Calculated results with some random noise added

Task: estimate the approximate HSE06 result for a calcium atom occupying a hafnium site next to a silicon atom occupying a hafnium site in monoclinic HfO2 (P21/c) (remark: some electrons of Ca_Hf–Si_Hf(-3) may be the host's own; some electrons of Ca_Hf–Si_Hf(-4) may be the host's own; Ca_Hf–Si_Hf(-4) may not be converged).
Answer: -3/-4 thermodynamic level (from VBM) 5.38 eV